Th2Se5 [Pbcn], N on Se's site | ML-r²SCAN with HSE06 band edges (remark: further charges may be stable) | (0/-1) acceptor level above the valence band: 0.00 eV